To the reader: each result here is what a machine-learned model estimates the named functional would give, not a calculation or measurement. Some random noise has been added.

Entry for Cd on Si's site next to Nb on Si's site in diamond cubic Si (Fd-3m): estimated HSE06 hybrid DFT Eb for neutral defects (positive if bound) = 0.87 eV.
Result for the Co-B pair (Coᵢ–B_Si) in zinc-blende Si₀.₅Ge₀.₅ (ordered alloy), estimated HSE06 hybrid DFT level, pairing energy for neutral pair from neutral constituents (positive if bound): about 1.1 eV.
Estimated HSE06 hybrid DFT | antimony on the germanium site adjacent to fluorine in an interstitial position in zinc-blende Si0.5Ge0.5 (F-43m, no. 216, ordered alloy) | association energy for neutral defects (positive if bound) | 1.2 eV
With the estimated HSE06 hybrid DFT functional, the sequential binding energy (energy with which the preformed neutral cluster holds one further neutral interstitial) for the hydrogen interstitial added to the vacancy-centred NV cluster in Si-I works out to 2.8 eV.
Estimated HSE06 hybrid DFT puts the overall binding energy for a vacancy with two Sb and two Ga on neighbouring lattice sites in diamond cubic Si (Fd-3m) (remark: all defects neutral) at about 6.14 eV.
For the complex binding energy (> 0 is attractive) for neutral defects for the Cu(Ge)-Cl(Ge) associate in Ge, the estimated HSE06 hybrid DFT value is 1.9 eV.
